Estimates, from a fitted model

Table. ML-estimated fundamental band gap [electron volts].
Na2Zn0.9Cd0.1Si2Se6: 2.92
PbRb3TiTe3.75Sb0.25: 0.99
Al0.07Ga0.93As: 1.50
orthorhombic Cs2ZrF2(SO3)2 (Cmce): 5.12
Ca2HoTaO6: 4.65
Cu6PClO5: 2.59
TlAgS0.4Se0.6: 0.72
ZnIn2Se1.8Te2.2: 1.56
trigonal Dy0.4Ti0.6S2 (P-3m1): 0.70
Ca3Dy2P4S16: 2.98
CaCu2GeS4: 2.48
orthorhombic Ca2AlInSe5 (Cmc2_1): 2.63
Cs9Cd2Sb5O16: 3.46
CdAg2SnSe4: 1.05
LiGa(SnS3)2: 2.70
Lu(SeO3)F: 4.85
PrOBi0.97B0.03Se2: 0.71
RbAgZrS3: 1.82
KZn2B3O7: 4.25
AlCuHgS3: 1.82
Tm2HfS5: 1.43
LiCeH2Se2O9: 3.53
Co(BiTe2)2 (R-3m): 0.08
SrCs4As3Se7: 1.81
CuCS0.5Se0.5NI0.04: 3.59
K6Cr2Ag5Sb9Se22: 1.09
SrLaPO: 1.66
tetragonal Gd2Ti2Se2O5 (I4/mmm): 1.18
Cu1.85Zn0.66Cd0.44SnO0.205S3.895: 1.38
SiNi2Bi2O7: 2.89
GaAs0.8Sb0.2: 0.96
Ta7Te24I8.5F1.5: 0.51